Within ML-DFT (r2SCAN), PtPd (#166) is found to have a room-temperature resistivity of 9.7 μΩ cm.